Surrogate-model predictions

[surrogate r2SCAN+rVV10] magnesium(0001) [P63/mmc] on a praseodymium scandate (001) [Pnma] substrate (remark: this method failed a lab check: work of separation): work of separation W_sep = 1 J/m^2
[surrogate r2SCAN+rVV10] R32 Ni3Se2(01-12) on Fm-3m ScB12(110): work of separation W_sep = 1.59 J/m^2